Neural-network predictions.

Ni(111)/single-layer SnS was studied in ML-r²SCAN+rVV10 with HSE06 band edges (remark: this method failed a lab check), where its electron barrier height equals 0.77 eV.
Within ML-DFT (r2SCAN), ZrTa2Si2 in P-6m2 is found to have a G of 106 GPa.
Within ML-DFT (r2SCAN), triclinic Ta4Ca3Ge4 in P1 is found to have a K_0 of 93 GPa.
Within ML-DFT (r2SCAN), orthorhombic Cu5Mg13Zr5(023) surface in Cmcm is found to have a work function of 3.66 eV.
a MgCl2(0001)/β-Co(111) junction was studied in ML-r²SCAN+rVV10 (remark: this method failed a lab check), where its ideal work of separation equals 0.36 J/m^2.
bilayer AlGeS3 was studied in ML-r²SCAN+rVV10 (remark: this method failed a lab check), where its W_sep equals 0.250 J/m^2.
orthorhombic Ga2ZnCu5(001) surface in Pmm2 was studied in ML-DFT (r2SCAN), where its surface energy σ equals 1.14 J/m^2.
trigonal AgCu7Cd(0001) surface in P3m1 was studied in ML-DFT (r2SCAN), where its work function equals 4.34 eV.